Output of a DFT surrogate for real and hypothetical materials

formula  space group  system  method  result
Sr3Sb2O8  R-3m  at 300 K  ML-r2SCAN  phonon thermal conductivity of the isotopically pure crystal 1.08 W m-1 K-1
NaCuZrSe3  Pnma  -  ML-r2SCAN+rVV10  direction-averaged phonon thermal conductivity of the isotopically pure crystal at room temperature from the Boltzmann transport equation with r2SCAN 1.36 W m-1 K-1
Ca11InSb9  Iba2  -  ML-r2SCAN+rVV10  direction-averaged phonon thermal conductivity of the isotopically pure crystal at room temperature from the Boltzmann transport equation with r2SCAN 0.99 W m-1 K-1
Ga4As2O9  P321  at 300 K  ML-r2SCAN  phonon thermal conductivity of the isotopically pure crystal 3.6 W m-1 K-1
NaCoO2  R-3m  at 300 K  ML-r2SCAN+U  phonon thermal conductivity of the isotopically pure crystal 44 W m-1 K-1
ZnHg2S3  Fdd2  -  ML-r2SCAN  direction-averaged phonon thermal conductivity of the isotopically pure crystal at room temperature from the Boltzmann transport equation with r2SCAN 0.58 W m-1 K-1
Be3MoN4  Pmn21  temperature: 300  ML-r2SCAN  direction-averaged phonon thermal conductivity of the isotopically pure crystal at room temperature from the Boltzmann transport equation with r2SCAN 37 W m-1 K-1
Sc3InN4  R-3m  temperature: 300  ML-r2SCAN+rVV10  direction-averaged phonon thermal conductivity of the isotopically pure crystal at room temperature from the Boltzmann transport equation with r2SCAN 13.0 W m-1 K-1
CaZn2N2  Fmmm  at 300 K  ML-r2SCAN  phonon thermal conductivity of the isotopically pure crystal 5.0 W m-1 K-1
Zn2SiO4  Cmc21  at 300 K  ML-r2SCAN  phonon thermal conductivity of the isotopically pure crystal 10.5 W m-1 K-1
SrPtPoO6  P312  at 300 K  ML-r2SCAN  phonon thermal conductivity of the isotopically pure crystal 7.3 W m-1 K-1
ScInO3  Cmc21  -  ML-r2SCAN+rVV10  direction-averaged phonon thermal conductivity of the isotopically pure crystal at room temperature from the Boltzmann transport equation with r2SCAN 10.7 W m-1 K-1
BaBe2O3  Immm  -  ML-r2SCAN  direction-averaged phonon thermal conductivity of the isotopically pure crystal at room temperature from the Boltzmann transport equation with r2SCAN 9.4 W m-1 K-1
KYbSiS4  P21  at 300 K  ML-r2SCAN  phonon thermal conductivity of the isotopically pure crystal 0.98 W m-1 K-1
AgZn2TmTe4  I-4  temperature: 300  ML-r2SCAN+rVV10  direction-averaged phonon thermal conductivity of the isotopically pure crystal at room temperature from the Boltzmann transport equation with r2SCAN 1.23 W m-1 K-1
RhBMoO6  P42nm  at 300 K  ML-r2SCAN+U  phonon thermal conductivity of the isotopically pure crystal 15.9 W m-1 K-1
Rb2Li4Gd4S9  C2/m  temperature: 300  ML-r2SCAN+rVV10  direction-averaged phonon thermal conductivity of the isotopically pure crystal at room temperature from the Boltzmann transport equation with r2SCAN 2.31 W m-1 K-1
KMgP  P4/nmm  at 300 K  ML-r2SCAN+rVV10  phonon thermal conductivity of the isotopically pure crystal 5.7 W m-1 K-1
Sr2Fe2Ti4O13  P63mc  at 300 K  ML-r2SCAN+U  phonon thermal conductivity of the isotopically pure crystal 2.09 W m-1 K-1
AgInHfS4  I-4  at 300 K  ML-r2SCAN  phonon thermal conductivity of the isotopically pure crystal 1.27 W m-1 K-1
KLaP4O12  P21  temperature: 300  ML-r2SCAN  direction-averaged phonon thermal conductivity of the isotopically pure crystal at room temperature from the Boltzmann transport equation with r2SCAN 1.06 W m-1 K-1
MgGa2GeN4  I-42m  -  ML-r2SCAN+rVV10  direction-averaged phonon thermal conductivity of the isotopically pure crystal at room temperature from the Boltzmann transport equation with r2SCAN 103 W m-1 K-1
BiZn2PO6  R3  at 300 K  ML-r2SCAN  phonon thermal conductivity of the isotopically pure crystal 1.81 W m-1 K-1
cubic Cr3B7O13Br boracite  -  at 300 K  ML-r2SCAN+U  phonon thermal conductivity of the isotopically pure crystal 4.4 W m-1 K-1
Sc2Zn4Ag2Se7O  Cc  -  ML-r2SCAN  direction-averaged phonon thermal conductivity of the isotopically pure crystal at room temperature from the Boltzmann transport equation with r2SCAN 0.93 W m-1 K-1
CsRbTlAlS4  C2  at 300 K  ML-r2SCAN+rVV10  phonon thermal conductivity of the isotopically pure crystal 0.56 W m-1 K-1
Ra3CaMg2Mo4O12  C2/m  at 300 K  ML-r2SCAN  phonon thermal conductivity of the isotopically pure crystal 4.7 W m-1 K-1
Ba3Sc(BO3)3  R-3  at 300 K  ML-r2SCAN  phonon thermal conductivity of the isotopically pure crystal 2.52 W m-1 K-1
NaNd2HO3  Immm  at 300 K  ML-r2SCAN  phonon thermal conductivity of the isotopically pure crystal 5.2 W m-1 K-1
Bi3In5O12  Ia-3d  -  ML-r2SCAN  direction-averaged phonon thermal conductivity of the isotopically pure crystal at room temperature from the Boltzmann transport equation with r2SCAN 1.05 W m-1 K-1
CsTiCl3  C2/m  at 300 K  ML-r2SCAN+U+rVV10  phonon thermal conductivity of the isotopically pure crystal 0.97 W m-1 K-1
Sc4Ti3O12  P-1  temperature: 300  ML-r2SCAN  direction-averaged phonon thermal conductivity of the isotopically pure crystal at room temperature from the Boltzmann transport equation with r2SCAN 3.4 W m-1 K-1